Os(0001) contact to ML Sb2Te3
functional: ML-r2SCAN+rVV10
unrelaxed work of separation W_sep: 2.0 J/m^2

tetragonal Ag3 As1 S4 (space group I-42m), vacant silver site
functional: ML-r2SCAN with HSE06 band edges
remark: further charges may be stable
trap level Et − Ev (0/1-): 0.1 eV

monoclinic intermetallic HfZrRuRh (space group C2/m)
functional: ML-r2SCAN+rVV10
predicted band gap Eg: 0.0 eV

monoclinic scandium tungsten nitride (ScWN3) (space group P21/m), interstitial hydrogen
functional: ML-hybrid DFT (HSE06)
remark: further charges may be stable
trap level Et − Ev (1+/0): 2.4 eV